Ga0.1875Al0.8125Sb/In0.5Al0.5As0.5Sb0.5 heterostructure, (110) orientation, at the in-plane lattice constant of GaSb / ML-HSE06 with spin–orbit coupling (remark: this method failed a lab check) / conduction band offset ΔE_c (positive if lower in Al0.8125Ga0.1875Sb): -0.53 eV
GaAs0.9375P0.0625/Al0.8125Ga0.1875As0.125P0.875 on ZnSe(001) / ML-HSE06 with spin–orbit coupling (remark: this method failed a lab check) / conduction band offset ΔE_c (positive if lower in GaAs0.9375P0.0625): -0.22 eV
In0.25Al0.25Ga0.5As/In0.25Al0.5625Ga0.1875As0.75P0.25 on AlP0.875Sb0.125(001) / ML-HSE06 with spin–orbit coupling (remark: this method failed a lab check) / conduction band offset ΔE_c (positive if lower in In0.25Al0.25Ga0.5As): -0.03 eV
Ga0.75In0.25P/AlAs0.1875P0.25Sb0.5625 heterostructure, (001) orientation, at the in-plane lattice constant of In0.25Ga0.75As / ML-HSE06 with spin–orbit coupling (remark: this method failed a lab check) / conduction band offset ΔE_c (positive if lower in In0.25Ga0.75P): 0.04 eV
Ga0.5In0.5As/In0.875Al0.125As0.5625P0.4375 heterostructure, (110) orientation, at the in-plane lattice constant of InP / ML-HSE06 with spin–orbit coupling (remark: this method failed a lab check) / conduction band offset ΔE_c (positive if lower in In0.5Ga0.5As): 0.24 eV
In0.4375Al0.5625As0.5625Sb0.4375/GaSb heterostructure, (001) orientation, at the in-plane lattice constant of InAs / ML-HSE06 with spin–orbit coupling (remark: this method failed a lab check) / conduction band offset ΔE_c (positive if lower in In0.4375Al0.5625As0.5625Sb0.4375): 0.04 eV
Ga0.375In0.625As/Hg0.5Zn0.5S0.625Se0.375 heterostructure, (001) orientation, at the in-plane lattice constant of AlAs0.125Sb0.875 / ML-HSE06 with spin–orbit coupling (remark: this method failed a lab check) / conduction band offset ΔE_c (positive if lower in In0.625Ga0.375As): 0.01 eV
In0.75Al0.25As0.875Sb0.125/In0.125Al0.1875Ga0.6875As heterostructure, (001) orientation, at the in-plane lattice constant of GaAs / ML-HSE06 with spin–orbit coupling (remark: this method failed a lab check) / conduction band offset ΔE_c (positive if lower in In0.75Al0.25As0.875Sb0.125): 0.29 eV
In0.25Al0.75As0.875Sb0.125/Al0.875Ga0.125As0.75P0.25 heterostructure, (001) orientation, at the in-plane lattice constant of GaSb / ML-HSE06 with spin–orbit coupling (remark: this method failed a lab check) / conduction band offset ΔE_c (positive if lower in In0.25Al0.75As0.875Sb0.125): -0.23 eV
GaAs0.5625Sb0.4375/In0.125Ga0.875As0.125Sb0.875 on In0.9375Al0.0625P(001) / ML-HSE06 with spin–orbit coupling (remark: this method failed a lab check) / conduction band offset ΔE_c (positive if lower in GaAs0.5625Sb0.4375): 0.25 eV
Al0.1875Ga0.8125As0.75P0.25/Hg0.3125Zn0.6875S0.5Se0.5 heterostructure, (001) orientation, at the in-plane lattice constant of GaAs / ML-HSE06 with spin–orbit coupling (remark: this method failed a lab check) / conduction band offset ΔE_c (positive if lower in Al0.1875Ga0.8125As0.75P0.25): -0.77 eV
In0.25Al0.5625Ga0.1875Sb/In0.25Al0.25Ga0.5As0.3125Sb0.6875 heterostructure, (110) orientation, at the in-plane lattice constant of InP0.5Sb0.5 / ML-HSE06 with spin–orbit coupling (remark: this method failed a lab check) / conduction band offset ΔE_c (positive if lower in In0.25Al0.5625Ga0.1875Sb): -0.72 eV
GaSb0.75As0.25/In0.5625Ga0.4375As0.8125Sb0.1875 heterostructure, (110) orientation, at the in-plane lattice constant of InP / ML-HSE06 with spin–orbit coupling (remark: this method failed a lab check) / conduction band offset ΔE_c (positive if lower in GaAs0.25Sb0.75): -0.59 eV
Ga0.125In0.875As/Al0.75In0.25As heterostructure, (110) orientation, at the in-plane lattice constant of InAs / ML-HSE06 with spin–orbit coupling (remark: this method failed a lab check) / conduction band offset ΔE_c (positive if lower in In0.875Ga0.125As): 0.76 eV
InP/In0.6875Al0.0625Ga0.25As0.375P0.625 heterostructure, (001) orientation, at the in-plane lattice constant of GaAs / ML-HSE06 with spin–orbit coupling (remark: this method failed a lab check) / conduction band offset ΔE_c (positive if lower in InP): 0.02 eV
Ga0.375Al0.625As/Ge0.375Si0.625 heterostructure, (110) orientation, at the in-plane lattice constant of Si0.5Ge0.5 / ML-HSE06 with spin–orbit coupling (remark: this method failed a lab check) / conduction band offset ΔE_c (positive if lower in Al0.625Ga0.375As): -0.20 eV